Surrogate-model predictions

* bulk 2H-tungsten diselenide, interstitial As (As_{i}) diffusion, +1 charge state: estimated r²SCAN migration barrier 0.99 eV
* gallium(III) nitride, complex of an Y-on-Ga substitution and a Mn interstitial defect: estimated HSE (remark: shallow levels aren't counted) charge-state transition level (0/+) referenced to the VBM 2.32 eV
* baddeleyite-type hafnia, complex of a Cd-on-Hf substitution and a F interstitial defect: surrogate HSE binding energy for neutral pair from neutral constituents (energy cost of separating the pair) 1.12 eV
* cadmium telluride, complex of a F-on-Te substitution and a Fe-on-Cd substitution: surrogate HSE binding energy for (F_{Te}-Fe_{Cd})^+ formed from F_{Te}^+ + Fe_{Cd}^0 (energy cost of separating the pair) 0.27 eV
* θ-aluminum oxide, complex of a Cl-on-O substitution and a Ge-on-Al substitution: ML-predicted HSE binding energy for p-type limit, EF = Ev (energy cost of separating the pair) -0.59 eV
* monoclinic zirconium dioxide, complex of an Al-on-Zr substitution and a Co interstitial defect: estimated HSE binding energy for neutral pair from neutral constituents (energy cost of separating the pair) 3.92 eV
* zinc telluride, complex of a Li interstitial defect and a N interstitial defect: surrogate HSE (remark: shallow levels aren't counted) charge-state transition level (0/+) referenced to the VBM 0.09 eV
* bixbyite In2O3 (Ia-3), As on O's site next to Sn on In's site: ML-HSE (remark: shallow levels aren't counted) charge-state transition level (4+/6+) referenced to the VBM 0.93 eV
* silicon, interstitial Zr (Zr_{i}) diffusion, +4 charge state: estimated HSE migration barrier 1.84 eV
* 4H-SiC (P63mc), Be on Si's site next to vanadium (V, which isn't a vacancy) on Si's site: ML-HSE binding energy for neutral pair from neutral constituents (energy cost of separating the pair) 1.45 eV
* α-quartz silicon dioxide (P3221), complex of a Hf-on-Si substitution and a Re-on-Si substitution: ML-predicted HSE binding energy for neutral pair from neutral constituents (energy cost of separating the pair) 0.34 eV
* monoclinic ordered Hf0.5Zr0.5O2 (Pc), complex of a P-on-O substitution and a Zn-on-Hf substitution, ordered alloy: surrogate HSE binding energy for n-type limit, EF = Ec (energy cost of separating the pair) 0.18 eV